Estimated by a model fitted to DFT

ZnS in F-43m, Zr_i migration, zinc-blende, doubly positive
functional: ML-predicted hybrid DFT (HSE06)
migration barrier: 1.48 eV

SiC in F-43m, Re migration by the vacancy mechanism, 3C, on Si's site, paired with a vacancy of Si, charge -2
functional: surrogate DFT (r2SCAN)
migration barrier: 3.74 eV

Sc2O3 in Ia-3, S_i migration, bixbyite, net charge 0
functional: ML-predicted hybrid DFT (HSE06)
migration barrier: 1.31 eV

BeO in P63mc, Vac_Be-mediated Re_Be diffusion, wurtzite, net charge 0
functional: ML-predicted DFT (r2SCAN)
migration barrier: 3.08 eV

WS2 in P63/mmc, P_i migration, bulk 2H, singly positive
functional: ML-predicted DFT (r2SCAN)
migration barrier: 0.96 eV

ZnTe, N_i migration, singly positive
functional: estimated DFT (r2SCAN)
migration barrier: 0.76 eV

ZnO in P63mc, P migration by the vacancy mechanism, wurtzite, on Zn's site, paired with a vacancy of Zn, charge +1
functional: ML-estimated DFT (r2SCAN)
migration barrier: 2.76 eV

TaN in P-6m2, W migration by the vacancy mechanism, WC-type, on N's site, paired with a vacancy of N
functional: ML-estimated DFT (r2SCAN)
migration barrier: 4.93 eV

LiTaO3 in R3c, Co_i migration, rhombohedral, triply positive
functional: estimated hybrid DFT (HSE06)
migration barrier: 2.25 eV

Ga2O3 in C2/m, Pd_i migration, β-phase, singly positive
functional: surrogate DFT (r2SCAN)
migration barrier: 0.23 eV

GeO2 in P3121, B_i migration, α-quartz, net charge 0
functional: ML-DFT (r2SCAN)
migration barrier: 1.99 eV

CdTe, Vac_Te-mediated Br_Te diffusion, singly positive
functional: estimated hybrid DFT (HSE06)
migration barrier: 1.65 eV

AlAs, Vac_Al-mediated Ga_Al diffusion, triply negative
functional: ML-estimated DFT (r2SCAN)
migration barrier: 1.92 eV

Si, Vac_Si-mediated Ni_Si diffusion, doubly negative
functional: ML-predicted DFT (r2SCAN)
migration barrier: 1.51 eV

TiO2 in I41/amd, Zr_i migration, anatase, doubly positive
functional: estimated hybrid DFT (HSE06)
migration barrier: 1.4 eV

Si3N4 in P63/m, Au_i migration, β-phase, net charge 0
functional: ML-estimated DFT (r2SCAN)
migration barrier: 0.25 eV